ordered Ge0.625Si0.375O2 [#65], (151) face
functional: ML-DFT-r2SCAN
VBM depth below vacuum: 8.02 eV

Ni5PtCu2 [Pbam]
functional: ML-DFT-r2SCAN
formation energy per atom: -0.01 eV atom⁻¹

amorphous Si23As9Te68
functional: ML-DFT-r2SCAN
remark: a learned potential made the glass
total dielectric constant (electronic + ionic): 14.4

Ga3BAs4 [#8]
functional: ML-DFT-HSE06
high-frequency dielectric constant: 10.6